Estimated by a model fitted to DFT

Calculations on TbMg(100) grown on CdZnTe2(100) [zincblende (110)] with ML-estimated r²SCAN+rVV10 (remark: this method failed a lab check: work of separation) yield a separation work of 2.08 J/m². With ML-estimated r²SCAN+rVV10, we obtain for Al(111) on RuO2(101) (rutile structure) (remark: this method has passed no lab check, and failed one on pairs that react) an ideal work of separation (W_sep) of 3.82 J/m². With ML-estimated r²SCAN+rVV10, we obtain for Pm-3m LaSn3(110) on I41/a CaWO4(112) (remark: this method failed a lab check: work of separation) a separation work of 0.86 J/m². With ML-estimated r²SCAN+rVV10, we obtain for Ni3Se2(11-20) grown on LaPd3(111) a separation work of 2.76 J/m². With ML-estimated r²SCAN+rVV10, we obtain for Zr(0001) grown on AlPO4(0001) (remark: this method failed a lab check: work of separation) a separation work of 2.26 J/m². Calculations on Au(110) grown on HoTl(100) with ML-estimated r²SCAN+rVV10 yield a separation work of 3.52 J/m². Calculations on a Nb(110) coating on Al2SiO5(101) (andalusite type) with ML-estimated r²SCAN+rVV10 (remark: this method failed a lab check: a work of adhesion's change between two substrates) yield an ideal work of separation (W_sep) of 1.59 J/m². With ML-estimated r²SCAN+rVV10, we obtain for NbBO4(100) grown on HfSe2(0001) a separation work of 0.27 J/m². With ML-estimated r²SCAN+rVV10, we obtain for Sr(10-10) grown on Fe2B(101) a separation work of 2.05 J/m². With ML-estimated r²SCAN+rVV10, we obtain for MgBe2N2(10-11) grown on Sr3As4(110) a separation work of 0.47 J/m². Calculations on NbP(001) grown on NbGa3(112) with ML-estimated r²SCAN+rVV10 yield a separation work of 4.09 J/m². With ML-estimated r²SCAN+rVV10, we obtain for NaBr(100) grown on Cu2CdSiTe4(001) a separation work of 0.32 J/m². Calculations on Ta2Si(101) grown on Ti6Ge5(011) with ML-estimated r²SCAN+rVV10 yield a separation work of 3.88 J/m². Calculations on a Zn(0001) coating on NbO(110) (niobium monoxide type) with ML-estimated r²SCAN+rVV10 (remark: this method has passed no lab check, and failed one on pairs that react) yield an ideal work of separation (W_sep) of 2.25 J/m². With ML-estimated r²SCAN+rVV10, we obtain for Pm-3n Nb3Pt(110) on I41/amd Mo2N(001) a separation work of 4.26 J/m². With ML-estimated r²SCAN+rVV10, we obtain for ScAl3(100) grown on Sr3P4(100) (remark: this method failed a lab check: work of separation) a separation work of 1.69 J/m².